Surrogate-model predictions

| Formula | Functional | Remark | Work per unit area to separate the interface into two free surfaces [J/m2] |
|---|---|---|---|
| Pnma Pt2Ge3(201) on P4/mmm TaRu(110) | surrogate r2SCAN+rVV10 | - | 3.7 |
| face-centered cubic rhodium(111) deposited on tetragonal bismuth oxytelluride (112) | surrogate r2SCAN+rVV10 | this method failed a lab check: work of separation | 1.8 |
| P63/mmc Zn(10-10) on P6/mmm ThNi2(10-11) | surrogate r2SCAN+rVV10 | - | 2.3 |
| face-centered cubic gold(111) deposited on cubic strontium titanate (100) | surrogate r2SCAN+rVV10 | this method failed a lab check: work of separation | 0.9 |
| cubic ruthenium aluminide (110) deposited on trigonal lanthanum oxysulfide (01-11) | surrogate r2SCAN+rVV10 | this method failed a lab check: work of separation | 1.3 |
| I41md NbAs(001) on I4/mmm Sr3Ti2O7(001) | surrogate r2SCAN+rVV10 | this method failed a lab check: work of separation | 1.6 |
| orthorhombic calcium titanate (100) deposited on rhombohedral Bi2GeTe4(0001) | surrogate r2SCAN+rVV10 | - | 0.3 |
| hexagonal Pt2B(10-10) deposited on trigonal titanium disulfide (0001) | surrogate r2SCAN+rVV10 | this method failed a lab check: work of separation | 1.2 |
| cubic nickel monoaluminide (110) deposited on hexagonal ruthenium(10-11) | surrogate r2SCAN+rVV10 | - | 4.3 |
| hexagonal cadmium sulfide (0001)B deposited on trigonal GST(0001) | surrogate r2SCAN+rVV10 | - | 0.3 |
| cubic MgPd(110) deposited on hexagonal Mo2GaC(0001) | surrogate r2SCAN+rVV10 | - | 3.5 |
| 3R-CuCrO2(1-102) deposited on tetragonal Ba2ZnN2(001) | surrogate r2SCAN+rVV10 | - | 1 |